Estimates for ideal, clean interfaces

Task: estimate the estimated r²SCAN+rVV10 result for sulvanite-type Cu3TaTe4 (110) covered by cubic CoGa (110) (remark: this method failed a lab check: work of separation).
Answer: work of separation 1.05 J/m^2

Q: What does estimated r²SCAN+rVV10 give for P63/mmc Re(10-11) on Fd-3m LuIr2(100)?
A: The work of separation is 4.8 J/m^2.

Task: estimate the estimated r²SCAN+rVV10 result for Pm-3m ErMg(100) on Fm-3m LaSe(100).
Answer: work of separation 1.33 J/m^2

Task: estimate the estimated r²SCAN+rVV10 result for tetragonal Hf2Si (001) covered by rock-salt ThSe (100).
Answer: work of separation 2.18 J/m^2

Q: What does estimated r²SCAN+rVV10 give for Ce (111) on top of Zr-terminated orthorhombic perovskite-type CaZrO3 (010) (remark: this method failed a lab check: a work of adhesion's change between two substrates)?
A: The work of separation is 1.75 J/m^2.

Q: What does estimated r²SCAN+rVV10 give for Fm-3m TiN(100) on P63/mmc Lu(10-11)?
A: The work of separation is 2.7 J/m^2.

Task: estimate the estimated r²SCAN+rVV10 result for cubic LaPd3 (111) covered by hexagonal Be (0001).
Answer: work of separation 2.97 J/m^2

Q: What does estimated r²SCAN+rVV10 give for sodalite-type Ca4Al6O13 (100) covered by cubic PmPo (100) (remark: this method failed a lab check: work of separation)?
A: The work of separation is 1.03 J/m^2.

Q: What does estimated r²SCAN+rVV10 give for Mo(110) on Ca-ended CaTiO3(010) (orthorhombic perovskite structure) (remark: this method failed a lab check: a work of adhesion's change between two substrates)?
A: The work of separation is 1.36 J/m^2.

Q: What does estimated r²SCAN+rVV10 give for hexagonal Re (0001) covered by cubic V3Sb (111)?
A: The work of separation is 4.62 J/m^2.

Q: What does estimated r²SCAN+rVV10 give for Pd (111) on top of B-terminated CuAl2-type W2B (001) (remark: this method has passed no lab check, and failed one on pairs that react)?
A: The work of separation is 4.35 J/m^2.

Q: What does estimated r²SCAN+rVV10 give for orthorhombic BaH2 (100) covered by hexagonal Nb2GaC (0001) (remark: this method failed a lab check: work of separation)?
A: The work of separation is 1.87 J/m^2.

Task: estimate the estimated r²SCAN+rVV10 result for cubic Xe (100) covered by fcc Al (100) (remark: this method failed a lab check: work of separation).
Answer: work of separation 0.17 J/m^2

Q: What does estimated r²SCAN+rVV10 give for tetragonal InGaP2 (100) [zincblende (110)] covered by tetragonal WB (112) (remark: this method failed a lab check: work of separation)?
A: The work of separation is 1.74 J/m^2.

Task: estimate the estimated r²SCAN+rVV10 result for P42/mnm MnF2(101) on R-3 ZnSnF6(11-20).
Answer: work of separation 0.77 J/m^2

Task: estimate the estimated r²SCAN+rVV10 result for trigonal SrMg2As2 (0001) covered by tetragonal VNi3 (112) (remark: this method failed a lab check: work of separation).
Answer: work of separation 1.85 J/m^2